Approximate values from a learned model for possibly hypothetical materials (not calculations)

Calculations on glassy tungsten lead tellurium oxide (W₀.₄₆Pb₀.₄₃Te₀.₁₁O₂.₀₃) with ML-r2SCAN with HSE06's shift (remark: a learned potential made the glass; this method failed a lab check) yield a predicted optical band gap (Tauc) of 3.85 eV.